ML estimates (not calculations):

Ni₂In₃(011̄1) [P3̄m1] on top of GaN(100) [F4̄3m], coincidence cell 2 was studied in ML-r²SCAN+rVV10 with HSE06 band edges (remark: this method failed a lab check), where its electron injection barrier equals 1.12 eV.
Within ML-r²SCAN with HSE06's shift, non-crystalline In₀.₆₁W₀.₂₆Bi₀.₀₉Si₀.₀₄O₁.₉₁ (remark: a learned potential made the glass; this method failed a lab check) is found to have a predicted band gap energy by the Tauc method of 3.60 eV.
Within ML-DFT-PBEsol, orthorhombic VAl₁₂Si₉B (No. 44) is found to have a predicted energy band gap of 0.00 eV.
Within ML-r²SCAN with HSE06 band edges, Cl_O in triclinic C₁₄H₁₅NO₂ (No. 2) (remark: further charges may be stable) is found to have an E(+1/0) - E_VBM of 1.63 eV.
Within ML-r²SCAN with HSE06 band edges, a film of YZn on β-Ga₂O₃(001) (remark: this method failed a lab check) is found to have an electron injection barrier of -0.10 eV.
Within ML-DFT (r2SCAN), amorphous As60Ta40 oxynitride with 20% N (remark: a learned potential made the glass) is found to have a predicted bandgap with tail states of 2.58 eV.
Within ML-r²SCAN+rVV10, C10H16Ag2Br4N4 (P21/c) is found to have an effective mass of holes of 3.15 m_e.
Within ML-DFT (r2SCAN), orthorhombic NiP₂O₆ (nickel(II) metaphosphate) (No. 53) is found to have a static ε_r of 5.41.
Al(111) [Fm3̄m] on top of Li₃Sb(100) [Fm3̄m] was studied in ML-r²SCAN+rVV10 with HSE06 band edges (remark: this method failed a lab check), where its electron injection barrier equals 0.75 eV.
Within ML-r²SCAN+rVV10, monoclinic YLa₂Rb₃Se₆ (No. 12) is found to have an electron band mass of 0.62 m_e.
monoclinic V₂PbBaO₇ (No. 7) was studied in ML-hybrid DFT (HSE06), where its predicted energy band gap equals 4.37 eV.
Be/Ni site exchange in hexagonal Be₆NiCo₂ (No. 189) (charge: 0) was studied in ML-DFT (r2SCAN), where its swap energy ΔE_swap for two nearby atoms equals 0.39 eV.